Read every value below as a machine-learned estimate of what the stated method would give, not as a calculation or measurement. Some random noise has been added.

The predicted neutral complex binding energy for one P atom in place of a host Te atom next to a single Mo vacancy in monolayer MoTe2, using ML-HSE06, is 0.3 eV.
As for MnP-type NiGe(111) coated with Cd(0001), with an amount of N equivalent to 1/3 ML at the boundary (remark: not checked against measurements), the work of adhesion (energy per area to part the interface into relaxed surfaces, leaving the impurity where the energy is lower) with ML-r2SCAN comes out at 0.8 J/m2.
With the ML-HSE06 functional, the neutral-state binding energy for the nearest-neighbour configuration of Fe occupying one Te site and the Mo vacancy in monolayer MoTe2 works out to 2.9 eV.
We consider the Al-on-Si substitution at the boundary between SiGe3(001) and a film of amorphous Y0.8Ta0.2O1.7 (remark: an idealized interface; a learned potential made the glass), for which the ML-r2SCAN segregation energy (dopant energy at the best interface site minus that inside the semiconductor) is about -0.2 eV.
The ML-r2SCAN value of the separation energy per unit area (after relaxation, impurity kept on the side that minimizes the energy) for Ir(001)/RuB2(110) (ruthenium diboride structure) with H at 0.58 monolayer coverage between film and substrate (remark: not checked against measurements) is 3.0 J/m².
Evaluating the work of separation (relaxed separated slabs minus the joined interface, per unit area, with the impurity on its preferred side) for anti-CdI2-type Ta2C(0001) covered first with C at 7.4 atoms per nm² and then with Li(110) (remark: this method has passed no lab check, and failed one on pairs that react) with ML-r2SCAN+rVV10 gives 3.15 J/m2.
For a complex of a single Y atom replacing Cu and the F-on-O substitution at nearest-neighbour separation in cuprite Cu2O, the ML-HSE06 pair binding energy (neutral charge states, negative if unbound) is about 1.8 eV.
Applied to one O atom in an interstitial position paired with substitutional P on the Ge site at nearest-neighbour distance in SiGe (remark: all defects neutral), ML-HSE06 gives the binding energy as about 0.7 eV.
ML-r2SCAN predicts the interfacial segregation energy (energy at the preferred interface site, taking the semiconductor interior as zero) for In substituting for Si at the interface of Si(110) with an overlayer of Pd (fcc) (remark: an idealized interface) to be about -1.9 eV.
System: the F_i defect immediately neighbouring the O interstitial in orthorhombic Si2N2O (remark: all defects neutral); functional: ML-HSE06; binding energy: 1.3 eV.
